Estimated by a model fitted to DFT

We ran ML-estimated r²SCAN+rVV10 on a WSi₂(101)/VNi₃(101) junction and found that its work of separation W_sep is 4.7 J m-2.

When a Nb₂₁S₈(100)/OsSi(100) junction is calculated with ML-estimated r²SCAN+rVV10 (remark: this method failed a lab check: work of separation), the work of separation W_sep is 4.03 J m-2.

We ran ML-estimated r²SCAN+rVV10 on an YH₂(111)/Ti₃Al(10-10) junction and found that its work of separation W_sep is 2.19 J m-2.

When a LiTl(110)/InAs(110) junction is calculated with ML-estimated r²SCAN+rVV10 (remark: this method failed a lab check: work of separation), the work of separation W_sep is 0.97 J m-2.

We ran ML-estimated r²SCAN+rVV10 on a SrHCl(001)/Bi₂OS₂(001) junction and found that its work of separation W_sep is 0.42 J m-2.

We ran ML-estimated r²SCAN+rVV10 on a δ-NbN(100)/KLaS₂(0001) junction (remark: this method failed a lab check: work of separation) and found that its work of separation W_sep is 0.27 J m-2.

We ran ML-estimated r²SCAN+rVV10 on F-43m GaAs(110) on Pnma SrSnO3(001) and found that its work of separation W_sep is 1.47 J m-2.

When a NbP(101)/trigonal La₂O₃(0001) junction is calculated with ML-estimated r²SCAN+rVV10 (remark: this method failed a lab check: work of separation), the work of separation W_sep is 1.51 J m-2.

We ran ML-estimated r²SCAN+rVV10 on a BaSnO₃(100)/CaO₂(001) junction and found that its work of separation W_sep is 0.95 J m-2.

When a VIr₃(110)/Pd(100) junction is calculated with ML-estimated r²SCAN+rVV10, the work of separation W_sep is 5.03 J m-2.

When Fd-3m LaNi2(100) on Fd-3m LiGa(111) is calculated with ML-estimated r²SCAN+rVV10, the work of separation W_sep is 1.8 J m-2.

When a Bi₃Se₄(0001)/AlPO₄(0001) junction is calculated with ML-estimated r²SCAN+rVV10 (remark: this method failed a lab check: work of separation), the work of separation W_sep is 0.38 J m-2.

When a LaPt₂(100)/BaSrTi₂O₆(110) [perovskite (100)] junction is calculated with ML-estimated r²SCAN+rVV10 (remark: this method failed a lab check: work of separation), the work of separation W_sep is 2.94 J m-2.

When I4/mmm MoSi2(001) on F-43m GaAs(110) is calculated with ML-estimated r²SCAN+rVV10 (remark: this method failed a lab check: work of separation), the work of separation W_sep is 1.25 J m-2.

When P63/mmc Ru(0001) on Fd-3m MgCu2(100) is calculated with ML-estimated r²SCAN+rVV10, the work of separation W_sep is 3.49 J m-2.

We ran ML-estimated r²SCAN+rVV10 on an YPt₂(100)/AlInAs₂(001) [zincblende (100)] junction (remark: this method failed a lab check: work of separation) and found that its work of separation W_sep is 2.17 J m-2.

We ran ML-estimated r²SCAN+rVV10 on an YNbO₄(010)/Cs₂ZrCl₆(100) junction and found that its work of separation W_sep is 0.24 J m-2.

We ran ML-estimated r²SCAN+rVV10 on Pm-3m NdB6(111) on Fm-3m Ag(110) and found that its work of separation W_sep is 1.41 J m-2.

We ran ML-estimated r²SCAN+rVV10 on a V₃Ge(110)/KLaO₂(0001) junction (remark: this method failed a lab check: work of separation) and found that its work of separation W_sep is 0.57 J m-2.

We ran ML-estimated r²SCAN+rVV10 on P213 RhSi(100) on Pm-3m Ni3Si(110) and found that its work of separation W_sep is 4.11 J m-2.

When F-43m InP(110) on I4/mmm La2O2Te(103) is calculated with ML-estimated r²SCAN+rVV10, the work of separation W_sep is 0.66 J m-2.

We ran ML-estimated r²SCAN+rVV10 on Pm-3m YAg(100) on P4/nmm LaSF(001) (remark: this method failed a lab check: work of separation) and found that its work of separation W_sep is 1.54 J m-2.

When W(110) on ZrSi2(001) (C49 structure) is calculated with ML-estimated r²SCAN+rVV10 (remark: this method has passed no lab check, and failed one on pairs that react), the work of separation W_sep is 4.13 J m-2.

When I4/mmm In(001) on I41/a SrZnF4(001) is calculated with ML-estimated r²SCAN+rVV10 (remark: this method failed a lab check: work of separation), the work of separation W_sep is 0.3 J m-2.